Estimates for ideal, clean interfaces

ML-estimated r2SCAN+rVV10 predicts that fcc Cu(110)/orthorhombic LaYO3(001) (remark: this method failed a lab check: work of separation) has a separation work of 1.61 J m⁻².

ML-estimated r2SCAN+rVV10 gives L12 Ni3Si(100)/cubic BaMoO3(110) a separation work of 1.99 J m⁻².

ML-estimated r2SCAN+rVV10 predicts that the YTaO4(−111) (M′-fergusonite structure)–Pb(111) interface (remark: this method failed a lab check: a work of adhesion's change between two substrates) has an ideal work of separation (W_sep) of 0.39 J m⁻².

ML-estimated r2SCAN+rVV10 gives tetragonal CdAs2(100)/hexagonal Sc2O2S(0001) a separation work of 0.5 J m⁻².

ML-estimated r2SCAN+rVV10 gives tetragonal CuGaSe2(101)/orthorhombic BeSiN2(010) a separation work of 1.09 J m⁻².

ML-estimated r2SCAN+rVV10 gives I41/amd BaCu2O2(001) on Pnma SrHfO3(010) a separation work of 2.48 J m⁻².

ML-estimated r2SCAN+rVV10 predicts that tetragonal AcOBr(001)/6H SiC(10-10) has a separation work of 0.49 J m⁻².

ML-estimated r2SCAN+rVV10 predicts that cubic K2O(111)/cubic NaF(100) has a separation work of 0.24 J m⁻².

ML-estimated r2SCAN+rVV10 gives cubic Ta3Al2C(110)/cubic ScAl3(110) a separation work of 3.53 J m⁻².

ML-estimated r2SCAN+rVV10 gives rhombohedral InBO3(10-14)/monoclinic ScNbO4(010) a separation work of 1.04 J m⁻².

ML-estimated r2SCAN+rVV10 predicts that I41/amd YSi2(103) on Pm-3m LaZn(110) has a separation work of 1.96 J m⁻².

ML-estimated r2SCAN+rVV10 gives hexagonal MnAs(10-10)/tetragonal CaHCl(001) (remark: this method failed a lab check: work of separation) a separation work of 0.29 J m⁻².

ML-estimated r2SCAN+rVV10 gives cubic FeRh(111)/bcc Ra(110) a separation work of 2.12 J m⁻².

ML-estimated r2SCAN+rVV10 predicts that zircon-type CaCrO4(110)/cubic HfO2(111) has a separation work of 0.91 J m⁻².

ML-estimated r2SCAN+rVV10 gives orthorhombic Nb2C(100)/anti-Ruddlesden–Popper Ca4Bi2O(001) (remark: this method failed a lab check: work of separation) a separation work of 1.87 J m⁻².

ML-estimated r2SCAN+rVV10 predicts that P3121 AlPO4(10-10) on Pnnm FeSe2(010) has a separation work of 0.68 J m⁻².

ML-estimated r2SCAN+rVV10 gives tetragonal PdHg(101)/tetragonal Fe2B(001) a separation work of 2.89 J m⁻².

ML-estimated r2SCAN+rVV10 gives hexagonal Ti(10-11)/perovskite LaRhO3(110) (remark: this method failed a lab check: work of separation) a separation work of 5.55 J m⁻².

ML-estimated r2SCAN+rVV10 predicts that cubic HfW2(110)/loellingite FeAs2(010) (remark: this method failed a lab check: work of separation) has a separation work of 3.71 J m⁻².

ML-estimated r2SCAN+rVV10 gives 1T-PdTe2(0001)/hexagonal Co(10-10) a separation work of 2.06 J m⁻².

ML-estimated r2SCAN+rVV10 gives bcc Li(100)/orthorhombic IrGe(101) a separation work of 2.58 J m⁻².

ML-estimated r2SCAN+rVV10 gives hexagonal Hf(0001)/fcc Th(100) a separation work of 2.79 J m⁻².

ML-estimated r2SCAN+rVV10 gives tetragonal CuInSe2(101)/trigonal MgAl2C2(0001) a separation work of 0.88 J m⁻².

ML-estimated r2SCAN+rVV10 gives P63/mmc Hf(0001) on R-3m CaCN2(11-20) (remark: this method failed a lab check: work of separation) a separation work of 1.6 J m⁻².